Estimates for ideal, clean interfaces

When a Cd(0001) coating on PdCoO2(01−12) (delafossite type) is calculated with ML-r²SCAN+rVV10 (remark: this method has passed no lab check, and failed one on pairs that react), the work of separation W_sep is 1.28 J m⁻².
We ran ML-r²SCAN+rVV10 on Nb2B3(010) (Cmcm) on a Co2Si(100) (Pnma) substrate and found that its work of separation W_sep is 5.73 J m⁻².
When Pb(111) (Fm-3m) on a TiAl3(101) (I4/mmm) substrate is calculated with ML-r²SCAN+rVV10, the work of separation W_sep is 1.85 J m⁻².
We ran ML-r²SCAN+rVV10 on Fm-3m Al(100) on I-4 Zr3Te(110) and found that its work of separation W_sep is 3.57 J m⁻².